Compound	Space group	Functional	Result
Ga4SnTe4	Pa-3, cubic	ML-r2SCAN0	ε_∞ 9.9
MgCdSi5As7	C2/m, monoclinic	ML-DFT (r2SCAN)	r2SCAN high-frequency relative permittivity 10.0